ML-r²SCAN+rVV10 with HSE06 band edges predicts that RuAl(110) on BeO(10−10) (wurtzite structure) has a Schottky barrier height for electrons of 5.29 eV. ML-HSE06 hybrid DFT predicts that LaAl₆Te₄PdS₁₃ (011) (P2₁/c, monoclinic) (from the bulk band edges) has an ionization energy of 6.16 eV. ML-r2SCAN meta-GGA predicts that the (113) surface of K4Cu2SbAs (Amm2) has a γ_surf of 0.34 J m⁻². ML-r²SCAN+rVV10 predicts that Ag3VSe2Te2 (Cmm2) has a predicted VBM–CBM gap of 0.59 eV. an ML model of the study of adsorption in HSE06 (starting from r²SCAN's structures) predicts that PtTe₃ (110) (Ia3̄d, cubic) has a hydrogen adsorption energy calculated with the HSE06 hybrid functional of 0.00 eV. ML-r²SCAN, quasi-harmonic to first order gives KSc2Ga3O6 (R-3m) a r2SCAN-calculated average linear thermal expansivity at T = 300 K of 8.7 ppm/K. ML-r²SCAN+rVV10 predicts that Fr7LiHf22Te36S12 (P-1) has a bulk modulus of 23.2 GPa. ML-HSE06 hybrid DFT gives Ra₄BaSe₅ (R3̄m, rhombohedral) a predicted VBM–CBM gap of 2.90 eV. ML-HSE06 hybrid DFT gives MoNi₅S (P4/mmm, tetragonal) a predicted VBM–CBM gap of 0.00 eV. ML-r²SCAN+rVV10 with HSE06 band edges gives Pb(111)/LiYF₄(112) (scheelite type) a Schottky barrier height for electrons of 3.74 eV. ML-r²SCANh predicts that PrHfSbO6 (P3) (remark: without LO-TO splitting) has an ω_max(Γ) of 710 cm^-1. ML-HSE06 hybrid DFT gives Mg on Cu's site in LiCuCO3 (P21/c) (remark: further charges may be stable) a charge-state transition level (0/+1) referenced to the VBM of 1.96 eV. ML-r2SCAN meta-GGA predicts that InAg on amorphous SiO2 (remark: a learned potential made the glass) has an unrelaxed W_ad of 0.04 J m⁻². ML-r2SCAN meta-GGA predicts that ZrVCu₂Ge₄ (C2/c, monoclinic) has an electrical resistivity at 300 K of 48 μΩ-cm. ML-r²SCAN+rVV10 gives a neutral vacant phosphorus site in Rb₂NiP₂ (Cmcm, orthorhombic) (P-rich) a formation enthalpy of 2.74 eV. ML-r2SCAN meta-GGA predicts that YPt₂Al₂ (P4/nmm, tetragonal) has a shear modulus of 28.1 GPa. ML-r²SCAN+rVV10 gives CaAl2ZnP4O15 (P1) a shear modulus of 51 GPa. ML-r2SCAN meta-GGA gives the (001) surface of Ti8NiGe8Ir7 (Pm) a work function φ of 4.44 eV. ML-r2SCAN meta-GGA gives Rh₂In₃Sb (Fmm2, orthorhombic) a ΔE_f of -0.39 eV per atom. ML-r2SCAN meta-GGA predicts that ScHf₂Zr₈ (P1̄, triclinic) has an electrical resistivity at 300 K of 93 μΩ-cm. ML-r²SCAN with HSE06 band edges gives a zirconium-on-silicon antisite defect in Zr₃SiO₈ (I4̄2m, tetragonal) (growth conditions giving the lowest defect formation energy) (remark: further charges may be stable) a formation energy ΔE_f with the Fermi level at the center of the bandgap of 0.59 eV. ML-r²SCAN with HSE06 band edges gives Sc vacancy in LaSc7In24S48 (R3) (in the growth that favours it most) (remark: further charges may be stable) a formation energy ΔE_f with the Fermi level at the center of the bandgap of 1.65 eV. ML-r²SCAN with hybrid band edges predicts that a film of a-Al₀.₅Zr₀.₅O₁.₂₇N₀.₃₂ on 4H-SiC (remark: a learned potential made the glass; this method failed a lab check) has a conduction band offset (Al₀.₅Zr₀.₅O₁.₂₇N₀.₃₂ relative to 4H-SiC) of 0.30 eV. ML-r²SCAN+rVV10 gives Rb₄CuPdSb₂ (C2/m, monoclinic) a predicted VBM–CBM gap of 0.56 eV.